# Output of a DFT surrogate for real and hypothetical materials

We ran ML-DFT-r2SCAN on La2Pd2SbAs (P-6m2) and found that its heat of formation is -1.31 eV per atom. We ran ML-DFT-r2SCAN on orthorhombic tin niobate (SnNb₂O₆) (Pnma) and found that its valence-band hole effective mass is 2.58 m0. We ran ML-HSE06 + SOC on the interface of InAs₁₋ₓPₓ (x = 0.0625) with GaAs₁₋ₓSbₓ (x = 0.9375) (substrate: In₀.₀₆₂₅Ga₀.₉₃₇₅Sb(001)) (remark: this method failed a lab check) and found that its conduction band lineup (GaAs₀.₀₆₂₅Sb₀.₉₃₇₅ measured from InAs₀.₉₃₇₅P₀.₀₆₂₅) is 0.72 eV. When a (010)-oriented orthorhombic Sr₂VN₃ surface (Cmce) is calculated with ML-DFT-r2SCAN, the γ_surf is 0.68 J/m2. When Zr2N2Te (P63/mmc) is calculated with ML-r2SCAN+rVV10, the heat of formation is -1.68 eV per atom. When orthorhombic C₆H₅IO (P2₁2₁2₁) is calculated with ML-DFT-HSE06, the estimated VBM–CBM gap is 3.93 eV. When rhombohedral Mg₂BeS₃ (R-3) is calculated with ML-DFT-r2SCAN, the estimated VBM–CBM gap is 3.82 eV. When Li2MnSnO4 (Pc) is calculated with ML-DFT-HSE06, the optical dielectric constant is 3.22.